Within ML-r2SCAN+U+rVV10, orthorhombic Sr2Mn2NF5 (space group #24) is found to have a shear modulus of 30.6 GPa. Within ML-hybrid DFT (HSE06), the (111) face of cubic MgZnC (space group #216) (from the bulk band edges) is found to have an ionization potential of 3.29 eV. Within ML-r2SCAN+rVV10, orthorhombic Na3NbSe4 (space group #43) is found to have a shear modulus of 9.6 GPa. Within ML-HSE06 with spin–orbit coupling, the junction between InGaAs (In fraction 0.4375) and In0.625Al0.375As0.5625P0.4375 on InP(001) (remark: this method failed a lab check) is found to have a hole barrier from the first layer into the second of 0.36 eV. P63/mmc Nb2AlC(0001) on C2/c BiVO4(110) was studied in ML-r2SCAN+rVV10 (remark: this method failed a lab check), where its work of separation equals 2.91 J/m². Within ML-r2SCAN+rVV10 with HSE06 band edges, the TiTe2(0001) (P-3m1)/In2Si2O7(010) (C2/m) interface (remark: this method failed a lab check) is found to have an electron barrier of 2.72 eV. Within ML-r2SCAN+rVV10, the interface between TiAl(101) and CaF2(111) (remark: this method failed a lab check) is found to have a work of separation of 0.53 J/m². Within ML-HSE06 on a learned potential's paths, Cu migration by the vacancy mechanism in BaCuSbOSe2 (space group P21/m) (charge: 1, path: the easiest) is found to have a migration barrier of 0.35 eV. A neutral As vacancy in NiAs (space group Cmcm) (As-rich) was studied in ML-DFT (r2SCAN), where its defect formation energy equals 1.39 eV. the junction between InGaN (In fraction 0.125) and AlN on In0.375Ga0.625N(0001) was studied in ML-HSE06 with spin–orbit coupling (remark: this method failed a lab check), where its hole barrier from the first layer into the second equals 0.45 eV. Within ML-DFT (r2SCAN), V_N⁰ in monoclinic Sc4ZrN2 (space group #11) (N-rich) is found to have a defect formation energy of 4.61 eV. the junction between In0.5625Al0.125Ga0.3125P and CdS on GaP0.8125Sb0.1875(001) was studied in ML-HSE06 with spin–orbit coupling (remark: this method failed a lab check), where its electron barrier from the first layer into the second equals -0.80 eV. Within ML-r2SCAN+rVV10 with HSE06 band edges, F on S's site in InS (space group R3m) (in the growth that favours it most) (remark: further charges may be stable) is found to have a formation energy with Fermi level in mid gap of 0.94 eV. CaAg2S2 (space group P-3m1) was studied in ML-DFT (r2SCAN), where its estimated band gap equals 1.30 eV. orthorhombic HfZn11Al (space group #21) was studied in ML-DFT (r2SCAN), where its energy of formation equals -0.10 eV per atom. Within ML-DFT (r2SCAN), the ZnSe(110)–Ru interface is found to have an interface energy of 1.88 J/m². amorphous La55B22Si16As7 oxide was studied in ML-r2SCAN with HSE06's shift (remark: a learned potential made the glass; this method failed a lab check), where its estimated Tauc gap equals 5.64 eV. rhombohedral La8CSe3S3 (space group #166) was studied in ML-DFT (r2SCAN), where its plasma frequency equals 2.45 eV. monoclinic LiIrAs2O7 (space group #14) was studied in ML-r2SCAN+rVV10, where its energy of formation equals -1.34 eV per atom. V_O⁰ in triclinic La6Ti2Ga6MoO24 (space group #1) (O-rich) was studied in ML-DFT (r2SCAN), where its defect formation energy equals 5.03 eV. The (051) face of orthorhombic Mg8Au2In (space group #44) was studied in ML-DFT (r2SCAN), where its work function equals 3.75 eV. VWNi2B2 (space group Cm) was studied in ML-DFT (r2SCAN), where its shear modulus equals 170 GPa. Within ML-r2SCAN+U, trigonal Fe2TlF9 (space group #164) is found to have a hole mass of 2.53 m_e. Within ML-r2SCAN+rVV10, LaTaO4(001) (P2_1/c)/Pd(111) (Fm-3m) (remark: this method failed a lab check) is found to have a work of separation of 1.37 J/m². triclinic Bi4Nb10TcWO36 (space group #2) was studied in ML-hybrid DFT (HSE06), where its estimated band gap equals 2.51 eV. Within ML-DFT (r2SCAN), cubic Ta3Cr12Ga2Ge14 (space group #221) is found to have a bulk modulus of 119 GPa. Within ML-r2SCAN+rVV10, the interface between Sc(0001) and YSi(010) (remark: this method failed a lab check) is found to have a work of separation of 2.19 J/m². Within ML-hybrid DFT (HSE06), Ca23Hf4SnO32 (space group P-1) is found to have an estimated band gap of 3.45 eV. Within ML-DFT (r2SCAN), the (100) face of orthorhombic CaTiZr4N6 (space group #65) is found to have a work function of 1.83 eV. monoclinic SrMnGe2O6 (space group #15) was studied in ML-r2SCAN+U and HSE06, where its electronic permittivity equals 3.29. tetragonal TeAl (space group #123) was studied in ML-DFT (r2SCAN), where its resistivity at 300 K equals 24.1 μΩ cm. NiSb2 on Si(001) was studied in ML-r2SCAN with HSE06 band edges (remark: this method failed a lab check), where its electron barrier equals 0.62 eV.